{"formula": "HgxZn1−xTe (x = 0.4375)–InSb heterointerface on Hg0.1875Zn0.25Cd0.4375Mg0.125Te(001)", "xc": "ML-HSE06+SOC", "remark": "this method failed a lab check", "conduction band step from Hg0.4375Zn0.5625Te to InSb [eV]": -0.13}
{"formula": "orthorhombic Li5N3Zr (010) surface", "sg": "Imm2", "xc": "ML-r2SCAN", "specific surface energy [J/m²]": 0.96}
{"formula": "trigonal Ca2Ga6MgNi", "sg": "P-3m1", "xc": "ML-r2SCAN", "bulk elastic modulus [GPa]": 62}
{"formula": "BaSiSe2S", "sg": "Pnma", "xc": "ML-r2SCAN", "electronic contribution to the dielectric constant from r2SCAN": 5.11}
{"formula": "MoS2(0001) (P63/mmc)/Th3N4(0001) (R-3m) stack", "xc": "ML-r²SCAN+rVV10 with HSE06 band edges", "valence band step from Th3N4 to MoS2 [eV]": -0.59}
{"formula": "tetragonal Al9Ca8Pd15Si4", "sg": "P-42m", "xc": "ML-r2SCAN", "bulk elastic modulus [GPa]": 94}
{"formula": "TaSe2/1L-ZrSe2 junction", "xc": "ML-r²SCAN+rVV10", "work of separation without relaxation [J/m²]": 0.26}
{"formula": "In0.125Al0.6875Ga0.1875N/In0.0625Al0.1875Ga0.75N on In0.1875Al0.8125N(10−10)", "xc": "ML-HSE06+SOC", "remark": "this method failed a lab check", "conduction band step from In0.125Al0.6875Ga0.1875N to In0.0625Al0.1875Ga0.75N [eV]": -0.31}